Crystal & Functional & Remark & Effective work function [eV] \\
\hline
crystalline SnWN2 on amorphous HfO2 with 2 O/nm² between them & ML-r²SCAN & a learned potential made the glass; this method failed a lab check & 4.53 \\
Pt3Rh on amorphous SiO2 & ML-r²SCAN & a learned potential made the glass; this method failed a lab check & 5.07 \\
crystalline Ta$_3$TiN$_4$/a-ZrO$_2$ & ML-r²SCAN & a learned potential made the glass; this method failed a lab check & 3.97 \\
InIr/a-HfO$_2$ & ML-r²SCAN & a learned potential made the glass; this method failed a lab check & 4.05 \\
crystalline MnN/a-Al$_2$O$_3$ & ML-r²SCAN & a learned potential made the glass; this method failed a lab check & 4.12 \\
Cu3N on amorphous Al2O3 & ML-r²SCAN & a learned potential made the glass; this method failed a lab check & 4.21 \\
Bi$_3$Si/a-HfO$_2$ & ML-r²SCAN & a learned potential made the glass; this method failed a lab check & 4.29 \\
TaMn/a-Al$_2$O$_3$ & ML-r²SCAN & a learned potential made the glass; this method failed a lab check & 3.95 \\
Sn$_3$Ta/a-ZrO$_2$, interfacial oxygen 2 nm⁻² & ML-r²SCAN & a learned potential made the glass; this method failed a lab check & 4.27 \\
CTl/a-HfO$_2$ & ML-r²SCAN & a learned potential made the glass; this method failed a lab check & 3.95 \\
IrSc/a-ZrO$_2$ & ML-r²SCAN & a learned potential made the glass; this method failed a lab check & 3.72 \\
Ti$_3$Re/a-HfSiO$_4$, interfacial oxygen 2 nm⁻² & ML-r²SCAN & a learned potential made the glass; this method failed a lab check & 3.98 \\
largely disordered MgRu on amorphous HfO2 & ML-r²SCAN & a learned potential made the glass; this method failed a lab check & 3.74 \\
Ag$_3$Sc/a-Al$_2$O$_3$, interfacial oxygen 7 nm⁻² & ML-r²SCAN & a learned potential made the glass; this method failed a lab check & 4.63 \\
crystalline Au3V on amorphous HfO2 with 4.5 O/nm² between them & ML-r²SCAN & a learned potential made the glass; this method failed a lab check & 5.38 \\
crystalline Nb3Au on amorphous ZrO2 & ML-r²SCAN & a learned potential made the glass; this method failed a lab check & 3.78 \\
Pt$_3$Y/a-ZrO$_2$ & ML-r²SCAN & a learned potential made the glass; this method failed a lab check & 4.41 \\
crystalline ScVN$_2$/a-HfSiO$_4$, interfacial oxygen 7 nm⁻² & ML-r²SCAN & a learned potential made the glass; this method failed a lab check & 4.59 \\
MgOs/a-Al$_2$O$_3$ & ML-r²SCAN & a learned potential made the glass; this method failed a lab check & 3.36 \\
crystalline Zn$_3$CrN$_4$/a-HfO$_2$ & ML-r²SCAN & a learned potential made the glass; this method failed a lab check & 4.21 \\
HfMg/a-ZrO$_2$, interfacial oxygen 4.5 nm⁻² & ML-r²SCAN & a learned potential made the glass; this method failed a lab check & 3.50 \\
crystalline Rh$_3$Pt/a-HfO$_2$ & ML-r²SCAN & a learned potential made the glass; this method failed a lab check & 5.03 \\
Tl$_3$Hf/a-SiO$_2$ & ML-r²SCAN & a learned potential made the glass; this method failed a lab check & 3.81 \\
crystalline Ta3Zr on amorphous Al2O3 & ML-r²SCAN & a learned potential made the glass; this method failed a lab check & 3.83 \\
Pt$_3$Zr/a-ZrO$_2$ & ML-r²SCAN & a learned potential made the glass; this method failed a lab check & 4.56 \\
Ag$_3$Cr/a-ZrO$_2$, interfacial oxygen 2 nm⁻² & ML-r²SCAN & a learned potential made the glass; this method failed a lab check & 4.43 \\
crystalline TaWN2 on amorphous Al2O3 & ML-r²SCAN & a learned potential made the glass; this method failed a lab check & 4.83 \\
In$_3$Al/a-Al$_2$O$_3$ & ML-r²SCAN & a learned potential made the glass; this method failed a lab check & 3.86 \\
crystalline Mo$_3$PbC$_4$/a-HfO$_2$ & ML-r²SCAN & a learned potential made the glass; this method failed a lab check & 4.28 \\
largely disordered ZnW/a-HfO$_2$, interfacial oxygen 2 nm⁻² & ML-r²SCAN & a learned potential made the glass; this method failed a lab check & 4.14 \\
crystalline Ta$_3$Pb/a-Al$_2$O$_3$ & ML-r²SCAN & a learned potential made the glass; this method failed a lab check & 4.00 \\
ReAu/a-SiO$_2$ & ML-r²SCAN & a learned potential made the glass; this method failed a lab check & 4.50 \\